formula, space group, system, functional, result
La₃Ce₄Sc₁₅Ni₂Se₂₆, P3m1, -, ML-r2SCAN, lowest plasmon energy ħω_pl 16.5 eV
Zn₈Se₂S₁₃, R3, -, ML-HSE06, predicted direct band gap 2.42 eV
ordered ScPd₂In₀.₅Al₀.₅, P4/mmm, -, ML-r2SCAN, interband contribution to ε2 at 0.75 eV 30.3
NbCuAg2Pd5Rh5, P-3m1, -, ML-r2SCAN, volume-specific absorption cross-section σ_abs/V of a small sphere in H₂O (700–1350 nm) 3.03 μm²/μm³
ordered Rb₀.₅Na₀.₅GaF₄, R3̄, -, ML-r2SCAN+rVV10, electron effective mass mn* (density of states) 0.58 m₀
BaSbVOBr₂, Imma, -, ML-r2SCAN, ferromagnetic stabilization energy relative to the lowest competing magnetic order -76 meV per magnetic atom
SrCuGa, P2₁3, -, ML-r2SCAN, plasmonic quality factor −ε1/ε2 at 633 nm 0.28
Ca₂CuMoO₆, P2₁/c, -, ML-r2SCAN, density of states effective mass of holes 5.7 m₀
Ca2TeS2, I4/mmm, -, ML-r2SCAN+rVV10, formation energy E_f calculated with spin–orbit coupling (SOC) -1.77 eV/atom
K₂NaCoH₆, P3̄m1, -, ML-r2SCAN, density of states effective mass of holes 44 m₀
NaCd₆Sb₉Cl₄, C2/c, -, ML-r2SCAN, vibrational Helmholtz energy A_vib at 298 K -61 meV per atom
Ti4YNi5Sn5, R3m, -, ML-r2SCAN, reflectivity at 633 nm 51.9 %
Ni₆YGa(BO₃)₆, R3̄, -, ML-r2SCAN, electron Fröhlich coupling constant 7.8
Zr₄GeIn(0 0 1), P4/mcc, -, ML-r2SCAN, tensile surface stress τ averaged over in-plane directions 1.28 N/m
ScNi2HF2, P-42m, -, ML-r2SCAN, frequency of the highest phonon mode 1474 cm^-1
AlP (aluminum phosphide), P6₃mc, "(213̄0) face, from the bulk band edges", ML-HSE06, EA 3.53 eV